Crystal, Space group, Method, Interband ε2 at 1.25 eV
Al3Pt4Ca2Ge, "P-4m2, No. 115", ML-DFT-r2SCAN, 33.7
CdAg3, "Pm-3n, No. 223", ML-DFT-r2SCAN, 14.1
In4TiMg2, "Cmmm, No. 65", ML-DFT-r2SCAN, 38.7
Rh3Li2Si5, "Ibam, No. 72", ML-DFT-r2SCAN, 21.7
Sm3Sc2Ge, "Amm2, No. 38", ML-DFT-r2SCAN, 28.6
Ta2V4Fe3Mo3, P4/mmm, ML-DFT-r2SCAN, 41.2
Al3In4NiLa2, "P-4m2, No. 115", ML-DFT-r2SCAN, 34.0
Mg4SiGa3, Pmma, ML-DFT-r2SCAN, 34.1
Co3Mg2P, "R-3m, No. 166", ML-DFT-r2SCAN, 36.4
Ag2MgPd4Zn, R-3m, ML-DFT-r2SCAN, 19.7
Ca2Fe5Ga4, Fmmm, ML-DFT-r2SCAN, 27.9
Cu2SrAs2, "P4/nmm, No. 129", ML-DFT-r2SCAN, 7.1
MnBi6Te2Ir3, "R-3, No. 148", ML-r2SCAN+rVV10, 25.8
Zn6In2As, P-62m, ML-DFT-r2SCAN, 58.6
Ga3InMg, "I4mm, No. 107", ML-DFT-r2SCAN, 49.7
Rh3Ir16VAl9Ti3, "I4/mmm, No. 139", ML-DFT-r2SCAN, 27.8